Machine-learning estimates, not calculations

Compound & Functional & Remark & Ideal work of separation [J/m^2] \\
\hline
Ti$_6$Ge$_5$(010) (Ibam) grown on BaF$_2$(110) (Fm-3m) & ML-estimated r²SCAN+rVV10 & this method failed a lab check: work of separation & 1.2 \\
CaS(100) (Fm-3m) grown on LaP(100) (Fm-3m) & ML-estimated r²SCAN+rVV10 & - & 0.5 \\
Y$_5$Ge$_3$(0001) (P6$_3$/mcm) grown on SrMg$_2$Sb$_2$(0001) (P-3m1) & ML-estimated r²SCAN+rVV10 & this method failed a lab check: work of separation & 2.1 \\
BaNbO$_3$(100) (Pm-3m) grown on AgCl(100) (Fm-3m) & ML-estimated r²SCAN+rVV10 & this method failed a lab check: work of separation & 1.4 \\
FeRh(100) (Pm-3m) grown on Ir$_2$Si(010) (Pnma) & ML-estimated r²SCAN+rVV10 & - & 4.5 \\
Os(0001)/TiSi-terminated Ti$_5$Si$_3$(0001) (Mn5Si3 type) interface & ML-estimated r²SCAN+rVV10 & this method has passed no lab check, and failed one on pairs that react & 5.3 \\
Pm-3m ZrRu(111) on P63/mmc PdTe(10-10) & ML-estimated r²SCAN+rVV10 & - & 3 \\
SmRh(100) (Pm-3m) grown on TaSb$_2$(20-1) (C2/m) & ML-estimated r²SCAN+rVV10 & - & 2.8 \\
SrSi$_6$N$_8$(010) (Imm2) grown on Ca$_2$Si(001) (Pnma) & ML-estimated r²SCAN+rVV10 & - & 1.9 \\
Rh(110) (Fm-3m) grown on Cs$_2$PtC$_2$(10-10) (P-3m1) & ML-estimated r²SCAN+rVV10 & this method failed a lab check: work of separation & 0.8 \\
InTe(111) (Fm-3m) grown on Ni$_3$Ge(111) (Pm-3m) & ML-estimated r²SCAN+rVV10 & - & 1.9 \\
Ni(001)/MgSiN$_2$(100) (β-NaFeO2 type) interface & ML-estimated r²SCAN+rVV10 & this method failed its lab check & 2.6 \\
LuMg(100) (Pm-3m) grown on TlAlF$_4$(001) (P4/mmm) & ML-estimated r²SCAN+rVV10 & this method failed a lab check: work of separation & 1 \\
Co$_2$B(110) (I4/mcm) grown on Ta(110) (Im-3m) & ML-estimated r²SCAN+rVV10 & - & 5.2 \\
Zn(0001) on Ga2O3(0001) (corundum structure) & ML-estimated r²SCAN+rVV10 & this method failed a lab check: a work of adhesion's change between two substrates & 1.1 \\
Pnma MoO3(100) on R-3m Th3N4(01-15) & ML-estimated r²SCAN+rVV10 & - & 1.6 \\
CoSi$_2$(110) (Fm-3m) grown on Y$_2$O$_3$(110) (Ia-3) & ML-estimated r²SCAN+rVV10 & this method failed a lab check: work of separation & 1.6 \\
Hf$_3$Si$_2$(100) (P4/mbm) grown on WC(10-10) (P-6m2) & ML-estimated r²SCAN+rVV10 & - & 4.3 \\
TaAs(001) (I4$_1$md) grown on PdSi(111) (Pnma) & ML-estimated r²SCAN+rVV10 & - & 4.2 \\
R-3m RbTmS2(10-14) on R-3m Sr2NI(10-14) & ML-estimated r²SCAN+rVV10 & - & 1.1 \\
Co$_2$FeSi(111) (Fm-3m) grown on NaN$_3$(11-20) (R-3m) & ML-estimated r²SCAN+rVV10 & this method failed a lab check: work of separation & 0.6 \\
Ag(110) (Fm-3m) grown on RuGa$_2$(010) (Fddd) & ML-estimated r²SCAN+rVV10 & this method failed a lab check: work of separation & 2.7 \\
Hf$_2$Si(101) (I4/mcm) grown on Ti$_4$O$_5$(100) (I4/m) & ML-estimated r²SCAN+rVV10 & - & 3 \\
Pt$_2$Si$_3$(0001) (P6$_3$/mmc) grown on NbB(010) (Cmcm) & ML-estimated r²SCAN+rVV10 & - & 4.6 \\
TmAu(110) (Pm-3m) grown on TaO$_2$(101) (P4$_2$/mnm) & ML-estimated r²SCAN+rVV10 & - & 2.3 \\
Fm-3m Pt(111) on Pnma BaCl2(100) & ML-estimated r²SCAN+rVV10 & this method failed a lab check: work of separation & 0.7 \\
Fd-3m HfMo2(110) on Pnma Pd3B(001) & ML-estimated r²SCAN+rVV10 & - & 4.6 \\
MoO$_2$(101) (P4$_2$/mnm) grown on LaRh$_2$(111) (Fd-3m) & ML-estimated r²SCAN+rVV10 & - & 2.8 \\
TiSe(10-10) (P6$_3$/mmc) grown on AlInP$_2$(100) (P-4m2) [zincblende (110)] & ML-estimated r²SCAN+rVV10 & this method failed a lab check: work of separation & 0.6 \\
LaZn(100) (Pm-3m) grown on CsPbBr$_3$(010) (Pnma) & ML-estimated r²SCAN+rVV10 & this method failed a lab check: work of separation & 1.5 \\
Fd-3m ZrMo2(100) on Fd-3m LaPt2(110) & ML-estimated r²SCAN+rVV10 & - & 3.7 \\
YH$_2$(111) (Fm-3m) grown on PbTi$_3$O$_7$(001) (P2$_1$/m) & ML-estimated r²SCAN+rVV10 & this method failed a lab check: work of separation & 2.3 \\